A fitted model's guesses for real and hypothetical materials

## C6H4BrClO [No. 14], neutral O vacancy (V_O), in the oxygen-rich limit
ML-r²SCAN+rVV10 results
unrelaxed defect formation energy: 4.87 eV

## Y3Mg3AgGa2 [No. 189], neutral Ga vacancy (V_Ga), in the gallium-rich limit
ML-DFT-r2SCAN results
unrelaxed defect formation energy: 2.54 eV

## Ti3GeB12O24 [No. 65], neutral O vacancy (V_O), in the oxygen-rich limit
ML-DFT-r2SCAN results
unrelaxed defect formation energy: 6.6 eV

## SrLaSc2In6 [No. 2], neutral In vacancy (V_In), in the indium-rich limit
ML-DFT-r2SCAN results
unrelaxed defect formation energy: 1.40 eV

## Sb2TeSe2 [No. 160], neutral Sb vacancy (V_Sb), in the antimony-rich limit
ML-r²SCAN+rVV10 results
unrelaxed defect formation energy: 1.79 eV

## Mn9FeCo8Al18 [No. 12], neutral Co vacancy (V_Co), in the cobalt-rich limit
ML-DFT-r2SCAN results
unrelaxed defect formation energy: 1.29 eV

## CoMgO2 [No. 166], neutral Mg vacancy (V_Mg), in the magnesium-rich limit
ML-r²SCAN+U results
unrelaxed defect formation energy: 7.4 eV

## GaAl3P4 [No. 215], neutral Ga vacancy (V_Ga), in the gallium-rich limit
ML-DFT-r2SCAN results
unrelaxed defect formation energy: 5.2 eV

## iron digermanide [No. 141], neutral Ge vacancy (V_Ge), in the germanium-rich limit
ML-DFT-r2SCAN results
unrelaxed defect formation energy: 1.11 eV

## Bi2Sn3Se6 [No. 62], neutral Sn vacancy (V_Sn), in the tin-rich limit
ML-DFT-r2SCAN results
unrelaxed defect formation energy: 1.57 eV

## YTiSi [P4/nmm], neutral Y vacancy, Y-rich
ML-DFT-r2SCAN results
unrelaxed defect formation energy: 3.74 eV

## Sr2ScYO5 [No. 46], neutral O vacancy (V_O), in the oxygen-rich limit
ML-DFT-r2SCAN results
unrelaxed defect formation energy: 6.9 eV

## Sr2Nb5O9 [P4/mmm], neutral Sr vacancy, Sr-rich
ML-DFT-r2SCAN results
unrelaxed defect formation energy: 3.73 eV

## TaGe7N8 [No. 225], neutral N vacancy (V_N), in the nitrogen-rich limit
ML-DFT-r2SCAN results
unrelaxed defect formation energy: 1.62 eV

## Si3C4 [No. 55], neutral C vacancy (V_C), in the carbon-rich limit
ML-DFT-r2SCAN results
unrelaxed defect formation energy: 2.61 eV

## Ca2Ta2O6F [No. 227], neutral Ca vacancy (V_Ca), in the calcium-rich limit
ML-DFT-r2SCAN results
unrelaxed defect formation energy: 3.64 eV

## GaMoO4F [No. 14], neutral Mo vacancy (V_Mo), in the molybdenum-rich limit
ML-DFT-r2SCAN results
unrelaxed defect formation energy: 18.7 eV

## NbCu [No. 123], neutral Cu vacancy (V_Cu), in the copper-rich limit
ML-DFT-r2SCAN results
unrelaxed defect formation energy: 1.80 eV

## MoSc2CoAl2 [P4mm], neutral Co vacancy, Co-rich
ML-DFT-r2SCAN results
unrelaxed defect formation energy: 1.35 eV

## Cu2Sn8O21 [No. 12], neutral O vacancy (V_O), in the oxygen-rich limit
ML-DFT-r2SCAN results
unrelaxed defect formation energy: 1.91 eV

## RaLa2Te4 [No. 62], neutral La vacancy (V_La), in the lanthanum-rich limit
ML-r²SCAN+rVV10 results
unrelaxed defect formation energy: 7.6 eV

## MgTa15Al3Sb7 [No. 83], neutral Ta vacancy (V_Ta), in the tantalum-rich limit
ML-DFT-r2SCAN results
unrelaxed defect formation energy: 1.52 eV

## NbNiBi [No. 62], neutral Nb vacancy (V_Nb), in the niobium-rich limit
ML-DFT-r2SCAN results
unrelaxed defect formation energy: 1.67 eV

## YAgSn [No. 186], neutral Ag vacancy (V_Ag), in the silver-rich limit
ML-DFT-r2SCAN results
unrelaxed defect formation energy: 0.98 eV

## Cu2BeSnTe4 [I-42m], neutral Be vacancy, Be-rich
ML-r²SCAN+rVV10 results
unrelaxed defect formation energy: 1.12 eV

## lanthanum(III) molybdate [No. 15], neutral O vacancy (V_O), in the oxygen-rich limit
ML-DFT-r2SCAN results
unrelaxed defect formation energy: 4.94 eV

## TaW2C2 [No. 166], neutral C vacancy (V_C), in the carbon-rich limit
ML-DFT-r2SCAN results
unrelaxed defect formation energy: 0.85 eV

## Si3C2 [I41/amd], neutral C vacancy, C-rich
ML-DFT-r2SCAN results
unrelaxed defect formation energy: 3.01 eV

## Au6ZnGe2 [No. 65], neutral Au vacancy (V_Au), in the gold-rich limit
ML-DFT-r2SCAN results
unrelaxed defect formation energy: 0.58 eV

## Y4PtSe3 [Cmmm], neutral Pt vacancy, Pt-rich
ML-DFT-r2SCAN results
unrelaxed defect formation energy: 3.01 eV

## KCuBr [No. 194], neutral Br vacancy (V_Br), in the bromine-rich limit
ML-r²SCAN+rVV10 results
unrelaxed defect formation energy: 4.00 eV

## Os2CoSn [No. 44], neutral Co vacancy (V_Co), in the cobalt-rich limit
ML-DFT-r2SCAN results
unrelaxed defect formation energy: 0.85 eV